Predictions of a model fitted to DFT for known or invented materials (not calculations).

When LaCrOSe2(31-2) surface in C2/m is calculated with ML-r²SCAN, the work function is 4.3 eV.
When Ho2InSe(30-31) surface in P63/mmc is calculated with ML-r2SCAN+rVV10, the work function is 3.3 eV.
We ran ML-RPBE on Nb3Hf2(100) surface in P4/mbm and found that its E_ads(C) from RPBE is 0.5 eV.
When Ge27Se21Te52 glass is calculated with ML-r2SCAN+rVV10 (remark: a learned potential made the glass), the E_form is 0.0 eV per atom.
When Lu0.78La0.17Al0.05OxNy glass (N/(N+O) = 0.32) is calculated with ML-r2SCAN+rVV10 (remark: a learned potential made the glass), the E_form is -3.0 eV per atom.
We ran ML-r²SCAN on KLuSiO4 in Cc and found that its me* is 0.5 m_e.
We ran ML-r²SCAN on LaAg2Al in Fm-3m (remark: without LO-TO splitting) and found that its highest-frequency Γ mode without LO–TO splitting is 180 cm⁻¹.
We ran ML-PBEsol on Y8ZrN6(2-1-16) surface in R-3 and found that its specific surface energy is 1.2 J/m².
We ran an ML model of a dielectric-dependent hybrid + SOC on β-Al0.75In0.5Ga0.75O3/β-AlIn0.25Ga0.75O3 on β-Ga2O3(001) (remark: this method failed a lab check) and found that its conduction band offset (β-AlIn0.25Ga0.75O3 relative to β-Al0.75In0.5Ga0.75O3) is 0.5 eV.
When the Ta-terminated TaB2 (0001) (aluminium diboride structure)–Pt3Sn (111) interface is calculated with ML-r2SCAN+rVV10 (remark: this method failed a lab check), the work of separation is 5.0 J/m².
When GeSP(001) surface in P21 (from the bulk band edges) is calculated with ML-HSE06, the IP is 6.2 eV.
We ran ML-r²SCAN on SrHf2Cu6Ir4 in Immm and found that its shear modulus is 64 GPa.